Estimates for ideal, clean interfaces

[estimated r2SCAN+rVV10] TaN(112̄0) [P6̄m2]/HfSiS(001): work of separation = 1.64 J/m²
[estimated r2SCAN+rVV10] Ce(001) on HfO2(−111) (baddeleyite structure) (remark: this method failed a lab check: a work of adhesion's change between two substrates): work of separation = 1.83 J/m²
[estimated r2SCAN+rVV10] Mo₅Si₃(110)/Tc(0001): work of separation = 4.97 J/m²
[estimated r2SCAN+rVV10] Cr₃C₂(001)/NaH(100) (remark: this method failed a lab check: work of separation): work of separation = 0.88 J/m²
[estimated r2SCAN+rVV10] Fe(110)/Mn₂Au(001): work of separation = 4.13 J/m²
[estimated r2SCAN+rVV10] Ni₃N(0001)/Mo₂B(001): work of separation = 5.02 J/m²
[estimated r2SCAN+rVV10] Ti₅Si₃(101̄0)/Ag₂F(011̄1): work of separation = 3.42 J/m²
[estimated r2SCAN+rVV10] WB(001)/AgBr(100) (remark: this method failed a lab check: work of separation): work of separation = 1.06 J/m²
[estimated r2SCAN+rVV10] AgGaTe₂(101)/YNiSb(110): work of separation = 1.32 J/m²
[estimated r2SCAN+rVV10] Co₂AlSi₂(112̄0)/AlTaO₄(010) (remark: this method failed a lab check: work of separation): work of separation = 1.28 J/m²
[estimated r2SCAN+rVV10] BaF₂(110)/K₂S₃(010): work of separation = 0.46 J/m²
[estimated r2SCAN+rVV10] Pm-3m ScAl3(110) on R-3m RbHoS2(10-14) (remark: this method failed a lab check: work of separation): work of separation = 1.07 J/m²
[estimated r2SCAN+rVV10] Nb₂Se₉(001)/CuRhO₂(011̄2): work of separation = 1.57 J/m²
[estimated r2SCAN+rVV10] Cu₃Au(111) on CeO₂(111) (fluorite type) (remark: this method failed a lab check: a work of adhesion's change between two substrates): work of separation = 1.05 J/m²
[estimated r2SCAN+rVV10] Cr(110) on B-terminated Mo₂B(001) (CuAl2 type) (remark: this method has passed no lab check, and failed one on pairs that react): work of separation = 4.91 J/m²
[estimated r2SCAN+rVV10] Cu₃Sn(100)/B₁₃C₂(0001): work of separation = 2.88 J/m²